Estimates for ideal, clean interfaces

Task: estimate the ML-r²SCAN+rVV10 result for Be(0001)/W2C(101) (remark: this method has passed no lab check, and failed one on pairs that react).
Answer: interfacial cleavage energy 3.6 J m⁻²

Q: What does ML-r²SCAN+rVV10 give for LaCd(110)/AgCoO2(10-10) (remark: this method failed a lab check: work of separation)?
A: The work of separation (WoS) is 2.68 J m⁻².

Task: estimate the ML-r²SCAN+rVV10 result for TaS2(0001)/Nb(110).
Answer: work of separation (WoS) 2.95 J m⁻²

Q: What does ML-r²SCAN+rVV10 give for CuAl(001)/SrGa4(112)?
A: The work of separation (WoS) is 2.11 J m⁻².

Task: estimate the ML-r²SCAN+rVV10 result for Fddd TiSi2(001) on I4/mcm Ni2B(101).
Answer: work of separation (WoS) 3.94 J m⁻²

Q: What does ML-r²SCAN+rVV10 give for P4/mmm CoPt(001) on P63/mmc La(0001)?
A: The work of separation (WoS) is 4.04 J m⁻².

Q: What does ML-r²SCAN+rVV10 give for ScRh3(100)/Pd4Se(100)?
A: The work of separation (WoS) is 4.12 J m⁻².

Task: estimate the ML-r²SCAN+rVV10 result for ScAs(100)/cubic ZnS(100) (remark: this method failed a lab check: work of separation).
Answer: work of separation (WoS) 1.2 J m⁻²

Task: estimate the ML-r²SCAN+rVV10 result for I4/m Ti5Te4(100) on P2/c ScTaO4(110) (remark: this method failed a lab check: work of separation).
Answer: work of separation (WoS) 0.78 J m⁻²

Q: What does ML-r²SCAN+rVV10 give for AgCuS(010)/BaWO4(001)?
A: The work of separation (WoS) is 0.42 J m⁻².

Task: estimate the ML-r²SCAN+rVV10 result for Ag(111)/MgF2(101) (remark: this method failed a lab check: a work of adhesion's change between two substrates).
Answer: interfacial cleavage energy 0.42 J m⁻²

Task: estimate the ML-r²SCAN+rVV10 result for P42/mnm TiO2(100) on F-43m YNiBi(100).
Answer: work of separation (WoS) 1.55 J m⁻²

Task: estimate the ML-r²SCAN+rVV10 result for Sn(110)/Gd3BiO3(001) (remark: this method failed a lab check: work of separation).
Answer: work of separation (WoS) 0.83 J m⁻²

Task: estimate the ML-r²SCAN+rVV10 result for MnAl(201)/Cu(100).
Answer: work of separation (WoS) 3.04 J m⁻²

Q: What does ML-r²SCAN+rVV10 give for TaN(10-10) (P-62m)/PtIn2(111)?
A: The work of separation (WoS) is 2.36 J m⁻².

Task: estimate the ML-r²SCAN+rVV10 result for Sn(100)/BaBr2(001) (remark: this method failed a lab check: work of separation).
Answer: work of separation (WoS) 0.36 J m⁻²

Q: What does ML-r²SCAN+rVV10 give for Pd7Se2(001)/IrSi(011)?
A: The work of separation (WoS) is 2.81 J m⁻².

Task: estimate the ML-r²SCAN+rVV10 result for Fd-3m LiGa(111) on F-43m CuCl(110) (remark: this method failed a lab check: work of separation).
Answer: work of separation (WoS) 0.92 J m⁻²

Q: What does ML-r²SCAN+rVV10 give for TaC(100)/AlSb(110) (remark: this method failed a lab check: work of separation)?
A: The work of separation (WoS) is 0.93 J m⁻².

Task: estimate the ML-r²SCAN+rVV10 result for Ti(0001)/Ba2ZnBi2(010) (remark: this method failed a lab check: work of separation).
Answer: work of separation (WoS) 1.61 J m⁻²

Task: estimate the ML-r²SCAN+rVV10 result for BaNb7O9(001)/MgPd(100).
Answer: work of separation (WoS) 1.42 J m⁻²

Q: What does ML-r²SCAN+rVV10 give for ZrSi2(010)/HfH2(112)?
A: The work of separation (WoS) is 2.89 J m⁻².

Task: estimate the ML-r²SCAN+rVV10 result for Li(100)/SrWO4(001) (remark: this method failed a lab check: work of separation).
Answer: work of separation (WoS) 0.81 J m⁻²

Q: What does ML-r²SCAN+rVV10 give for Ir2P(110)/TiC(100)?
A: The work of separation (WoS) is 3.23 J m⁻².